Surrogate-model predictions for real and hypothetical materials (not first-principles results).

AlNbO3 (aluminum niobium oxide) [Pmn2_1], temp. 300 K by ML-r2SCAN meta-GGA -> isotopically pure κ_ph 39 W/m·K
AgGaCS4 [I-4], at 300 K by ML-r²SCAN+rVV10 -> isotopically pure κ_ph 1.53 W/m·K
Cu2 Fr8 Ga3 K1 Te11 [I222] by ML-r2SCAN meta-GGA -> isotropic average of the lattice thermal conductivity tensor at 300 K without isotopic disorder (phonon Boltzmann equation, r2SCAN meta-GGA) 0.241 W/m·K
B2 Li2 S5 [Cmcm], temp. 300 K by ML-r2SCAN meta-GGA -> isotopically pure κ_ph 2.15 W/m·K
Sc5B9WO24 [P2/c], at 300 K by ML-r2SCAN meta-GGA -> isotopically pure κ_ph 8.3 W/m·K
Al2WS9 (aluminum tungsten sulfide) [P321], temp. 300 K by ML-r²SCAN+rVV10 -> isotopically pure κ_ph 5.1 W/m·K
BaCaAg2S3 [P-1], at 300 K by ML-r²SCAN+rVV10 -> isotopically pure κ_ph 0.83 W/m·K
Li4TiSe4 (lithium titanium selenide) [Pnma], temp. 300 K by ML-r2SCAN meta-GGA -> isotopically pure κ_ph 1.63 W/m·K
Zr6Sc3N11 (zirconium scandium nitride) [Fmm2], temp. 300 K by ML-r2SCAN meta-GGA -> isotopically pure κ_ph 6.9 W/m·K
Al2 As3 Ga1 Si2 [P6_3mc], temperature: 300 by ML-r²SCAN+rVV10 -> isotropic average of the lattice thermal conductivity tensor at 300 K without isotopic disorder (phonon Boltzmann equation, r2SCAN meta-GGA) 52 W/m·K
Na3Ca4Pr3TeS9 [Cc], at 300 K by ML-r²SCAN+rVV10 -> isotopically pure κ_ph 1.93 W/m·K
Zr15VO32 [P1] by ML-r2SCAN meta-GGA -> isotropic average of the lattice thermal conductivity tensor at 300 K without isotopic disorder (phonon Boltzmann equation, r2SCAN meta-GGA) 5.7 W/m·K
F1 Fr1 Mn2 O7 V2 [Pma2], temp. 300 K by ML-r²SCAN+U -> isotopically pure κ_ph 1.06 W/m·K
RaLa2ZrO6 [R3], at 300 K by ML-r2SCAN meta-GGA -> isotopically pure κ_ph 3.11 W/m·K
N2 O3 Sn3 [Cm], temp. 300 K by ML-r2SCAN meta-GGA -> isotopically pure κ_ph 19.6 W/m·K
Ge1 Hf1 Se4 Tl2 [Pmn2_1], temp. 300 K by ML-r2SCAN meta-GGA -> isotopically pure κ_ph 0.49 W/m·K
MgNiCo2O6 (magnesium nickel cobalt oxide) [P-1], temp. 300 K by ML-r²SCAN+U -> isotopically pure κ_ph 25.4 W/m·K
Ba3 Ce6 O7 S21 Sm6 Te2 [Fd-3m], temperature: 300 by ML-r2SCAN meta-GGA -> isotropic average of the lattice thermal conductivity tensor at 300 K without isotopic disorder (phonon Boltzmann equation, r2SCAN meta-GGA) 1.06 W/m·K
Ag2CdSiSe3S [Pc], at 300 K by ML-r²SCAN+rVV10 -> isotopically pure κ_ph 0.37 W/m·K
Li2CdSnS4 [I-4] by ML-r2SCAN meta-GGA -> isotropic average of the lattice thermal conductivity tensor at 300 K without isotopic disorder (phonon Boltzmann equation, r2SCAN meta-GGA) 5.9 W/m·K
Sr2Bi2O5 (strontium bismuth oxide) [P2_1/c] by ML-r2SCAN meta-GGA -> isotropic average of the lattice thermal conductivity tensor at 300 K without isotopic disorder (phonon Boltzmann equation, r2SCAN meta-GGA) 1.62 W/m·K
Cu1 Ga2 P1 Se2 [I-4m2] by ML-r²SCAN+rVV10 -> isotropic average of the lattice thermal conductivity tensor at 300 K without isotopic disorder (phonon Boltzmann equation, r2SCAN meta-GGA) 11.5 W/m·K
BaZn2Si2O7 [Pmn21] by ML-r2SCAN meta-GGA -> isotropic average of the lattice thermal conductivity tensor at 300 K without isotopic disorder (phonon Boltzmann equation, r2SCAN meta-GGA) 1.98 W/m·K
ZrTiTl4S6 (zirconium titanium thallium sulfide) [R3] by ML-r²SCAN+rVV10 -> isotropic average of the lattice thermal conductivity tensor at 300 K without isotopic disorder (phonon Boltzmann equation, r2SCAN meta-GGA) 0.49 W/m·K